About these data: all values are estimated by a machine-learned model of the named method and are neither calculated nor measured. Some random noise has been added.

Estimated r2SCAN+rVV10 | a layer of Pb(001) on a substrate of YF3(001) (β-YF3 structure) with chromium at an areal density of 8.4 nm^-2 sandwiched between them (remark: this method failed a lab check: a work of adhesion's change between two substrates) | relaxed work of adhesion | 0.6 J/m2
Q: What is the estimated HSE06 hybrid DFT binding energy (positive if they attract) (between neutral defects) for interstitial Ag next to interstitial O in alpha-quartz GeO2 (P3121)? A: 2.8 eV.
Turning to an Au-for-Si substitution complexed with an Ag-for-Ge substitution in zinc-blende Si0.5Ge0.5 (alloy in an ordered configuration), the estimated HSE06 hybrid DFT Eb (isolated defects minus complex) for neutral defects amounts to 0.8 eV.
System: the (Liᵢ–N_O) defect complex in hexagonal La₂O₃; functional: estimated HSE06 hybrid DFT; complex binding energy for neutral defects (> 0 is attractive): 3.64 eV.
[estimated HSE06 hybrid DFT] The association energy for neutral defects (positive if bound) for F on Sb's site next to interstitial Na in zinc-blende GaSb (F-43m) is 1.3 eV.
For the bulk-to-interface segregation energy of the silver interstitial at the buried interface of YZn3 (relaxed from COD 2106397)-covered Si(110) (remark: an idealized interface), estimated r2SCAN meta-GGA yields -2.1 eV.
Using estimated r2SCAN meta-GGA, we find that the best-site segregation energy (interface minus semiconductor interior) for the magnesium-on-Ge substitution at the Ge(001) face beneath a layer of a-La2O3 (remark: an idealized interface; a learned potential made the glass) is -2.7 eV.
With exchange and correlation described by estimated HSE06 hybrid DFT, the Eb (energy released on pairing) for neutral pair from neutral constituents for Cd on Si's site next to interstitial Cr in zinc-blende SiGe (F-43m, an ordered alloy) is about 1.55 eV.
